Within ML-r2SCAN, Zn₂Sc₂O₅ in C2/c is found to have a mean electron effective mass of 0.49 m_e.
Within ML-r2SCAN, NaGa(SeO₄)₂ in C2/m is found to have a mean electron effective mass of 0.52 m_e.